Machine-learning estimates, not calculations

* F-43m AlAs(110)/Fdd2 Au2O3(110): surrogate r²SCAN+rVV10 ideal work of separation 3.8 J m-2